Surrogate-model predictions

{"formula": "R-3m PdCoO2(01-12) on R-3m CuAlO2(11-20)", "xc": "ML-r²SCAN+rVV10", "remark": "this method failed a lab check: work of separation", "W_sep [J m⁻²]": 1.36}
{"formula": "film of tetragonal Nb5Te4(100) on rhombohedral Ni3C(01-12)", "xc": "ML-r²SCAN+rVV10", "W_sep [J m⁻²]": 1.91}
{"formula": "film of β-PbF2(111) on zircon-type YVO4(100)", "xc": "ML-r²SCAN+rVV10", "W_sep [J m⁻²]": 0.9}
{"formula": "CuZn(110) on top of C-terminated W2C(110) (ζ-Fe2N structure)", "xc": "ML-r²SCAN+rVV10", "remark": "this method has passed no lab check, and failed one on pairs that react", "W_sep [J m⁻²]": 2.65}
{"formula": "film of cubic TiN(100) on bcc V(111)", "xc": "ML-r²SCAN+rVV10", "W_sep [J m⁻²]": 3.82}
{"formula": "Sc(0001) on top of SnO(001) (litharge structure)", "xc": "ML-r²SCAN+rVV10", "remark": "this method failed a lab check: a work of adhesion's change between two substrates", "W_sep [J m⁻²]": 1.25}
{"formula": "film of hexagonal YB2(10-11) on cubic Ta3Al2C(100)", "xc": "ML-r²SCAN+rVV10", "W_sep [J m⁻²]": 3.94}
{"formula": "film of bcc Mo(100) on cubic ScSe(100)", "xc": "ML-r²SCAN+rVV10", "W_sep [J m⁻²]": 2.21}
{"formula": "film of orthorhombic GeS(100) on rhombohedral SnSb2Te4(0001)", "xc": "ML-r²SCAN+rVV10", "W_sep [J m⁻²]": 0.32}
{"formula": "film of hexagonal ScTe(10-10) on fcc Pt(110)", "xc": "ML-r²SCAN+rVV10", "W_sep [J m⁻²]": 2.69}
{"formula": "film of face-centered cubic Ag(111) on cubic V3Si(111)", "xc": "ML-r²SCAN+rVV10", "W_sep [J m⁻²]": 2.55}
{"formula": "P63/mmc V2AlC(0001) on Fd-3m YNi2(100)", "xc": "ML-r²SCAN+rVV10", "W_sep [J m⁻²]": 4.15}
{"formula": "film of bcc Nb(110) on hexagonal WC(11-20)", "xc": "ML-r²SCAN+rVV10", "W_sep [J m⁻²]": 5.03}
{"formula": "film of cubic LaSe(100) on β-Mg2Si(110)", "xc": "ML-r²SCAN+rVV10", "remark": "this method failed a lab check: work of separation", "W_sep [J m⁻²]": 1.18}
{"formula": "film of hexagonal Hf2S(0001) on tetragonal TiGa3(001)", "xc": "ML-r²SCAN+rVV10", "W_sep [J m⁻²]": 3.63}
{"formula": "film of cubic VH2(110) on fcc Au(110)", "xc": "ML-r²SCAN+rVV10", "W_sep [J m⁻²]": 2.46}